Machine-learning estimates, not calculations

When post-perovskite CaPtO3(110) with an α-W(110) overlayer is calculated with ML-predicted r2SCAN+rVV10 (remark: this method failed a lab check: work of separation), the work of separation per unit area is 4.4 J/m².
We ran ML-predicted r2SCAN+rVV10 on fcc Pt(110) with a rhombohedral Sb(0001) overlayer and found that its work of separation per unit area is 2.6 J/m².
We ran ML-predicted r2SCAN+rVV10 on cubic Co2MnSi(211) with a hcp Os(0001) overlayer and found that its work of separation per unit area is 4.8 J/m².
When cubic RuGe(100) with a cubic V3Sn(100) overlayer is calculated with ML-predicted r2SCAN+rVV10 (remark: this method failed a lab check: work of separation), the work of separation per unit area is 4.6 J/m².
We ran ML-predicted r2SCAN+rVV10 on hexagonal AuSn(10-10) with a bcc V(110) overlayer and found that its work of separation per unit area is 3 J/m².
When P-3m1 Pr2O3(0001) on F-43m AgI(110) is calculated with ML-predicted r2SCAN+rVV10, the work of separation per unit area is 0.4 J/m².
We ran ML-predicted r2SCAN+rVV10 on tetragonal TaAs(101) with a face-centered cubic Ag(111) overlayer and found that its work of separation per unit area is 1.8 J/m².
When trigonal BaSb2O6(10-12) with a cubic ZnS(100) overlayer is calculated with ML-predicted r2SCAN+rVV10, the work of separation per unit area is 1.5 J/m².
We ran ML-predicted r2SCAN+rVV10 on cubic TaN(100) with a hexagonal WN(0001) overlayer and found that its work of separation per unit area is 5.2 J/m².
We ran ML-predicted r2SCAN+rVV10 on fluorite-type NiSi2(110) with a cubic Ba3SnO(110) overlayer and found that its work of separation per unit area is 1.2 J/m².
We ran ML-predicted r2SCAN+rVV10 on cubic YSb(100) with a L21 Co2MnAl(100) overlayer and found that its work of separation per unit area is 2.2 J/m².
When tetragonal Sr4As2O(001) with a fcc Pd(100) overlayer is calculated with ML-predicted r2SCAN+rVV10 (remark: this method failed a lab check: work of separation), the work of separation per unit area is 1.9 J/m².
When rhombohedral B(11-20) with a cubic Laves phase YNi2(110) overlayer is calculated with ML-predicted r2SCAN+rVV10 (remark: this method failed a lab check: work of separation), the work of separation per unit area is 4.7 J/m².
When monoclinic MgV2O6(001) with a tetragonal Sn(101) overlayer is calculated with ML-predicted r2SCAN+rVV10 (remark: this method failed a lab check: work of separation), the work of separation per unit area is 0.4 J/m².
We ran ML-predicted r2SCAN+rVV10 on Pnma MoGe2(101) on I4/m Nb5Se4(110) and found that its work of separation per unit area is 1.8 J/m².
When cubic Mo3Si(100) with a tetragonal Zr9S2(001) overlayer is calculated with ML-predicted r2SCAN+rVV10, the work of separation per unit area is 4.5 J/m².